ML estimates for real and hypothetical materials (not calculations)

FeScSi2O7 (P-1), (010) surface | ML-r²SCAN+U | ionization potential: 7.33 eV